Estimates from a network trained on simulations for known or invented materials.

When F-43m TiPtSn(110) on Pbam PbZrO3(001) is calculated with ML-r2SCAN+rVV10 with HSE06 band edges, the E_v(TiPtSn) - E_v(PbZrO₃) is 2.61 eV.
We ran ML-r2SCAN with HSE06 band edges on the Hf₅Ge₃/ZnO (0001̄) interface (remark: this method failed a lab check) and found that its n-SBH is 0.10 eV.
We ran ML-r2SCAN on the (061) surface of W2VB2 in Cmmm and found that its work function φ is 4.80 eV.
When the (101) surface of Hf₃Ta₂Si₃Pt in P2₁/c, monoclinic is calculated with ML-r2SCAN, the specific surface energy is 2.39 J/m^2.
We ran ML-r2SCAN+rVV10 with HSE06 band edges on orthorhombic PbZrO₃ (011) on a rhombohedral Ba₃Nb₂O₈ (011̄2) substrate and found that its E_v(PbZrO₃) - E_v(Ba₃Nb₂O₈) is 1.23 eV.
When LuPa4O12 in Im-3m is calculated with ML-PBEsol, the rigidity modulus is 71 GPa.
We ran an ML model of a learned potential on non-crystalline Sb₂₀Ge₁₀Si₉Te₆₁ and found that its density is 5.37 g/cm³.
When the junction between AlAs and InAlAs (75% In), pseudomorphic on GaP(110) is calculated with ML-HSE06 + SOC (remark: this method failed a lab check), the E_c(In₀.₇₅Al₀.₂₅As) - E_c(AlAs) is -0.20 eV.